Estimates for ideal, clean interfaces

At the ML-predicted r2SCAN+rVV10 level, P6/mmm HfB2(0001) on Fd-3m Si(100) (remark: this method failed a lab check: work of separation) shows an ideal work of separation of 4 J m-2.
At the ML-predicted r2SCAN+rVV10 level, calcium(111)/tantalum disilicide (0001) (remark: this method has passed no lab check, and failed one on pairs that react) shows an ideal work of separation of 2.41 J m-2.